Surrogate-model predictions for materials that may not exist (not calculations).

[ML-r2SCAN with HSE06 band edges] TaIr contact on AlN(0001̄) (remark: this method failed a lab check): Schottky barrier to the valence band = 3.4 eV